The (10$\bar{1}$) surface of stannic oxide [No. 14] was studied in ML-r²SCAN+rVV10, where its valence band maximum below the vacuum level equals 7.42 eV.
Within ML-r²SCAN+rVV10 with HSE06 band edges, V(110)/Y$_{2}$Si$_{2}$O$_{7}$(110) (thortveitite structure) is found to have an n-type Schottky barrier of 1.69 eV.
the GaSb–In$_{0.5625}$Al$_{0.4375}$As heterointerface, coherently strained to (001)-oriented InP was studied in ML-HSE06 with spin–orbit coupling (remark: this method failed a lab check), where its electron barrier from the first layer into the second layer equals -0.46 eV.
MoSe$_{2}$ monolayer in contact with V(100) was studied in ML-r²SCAN+rVV10, where its unrelaxed work of separation W$_{sep}$ equals 3.02 J/m2.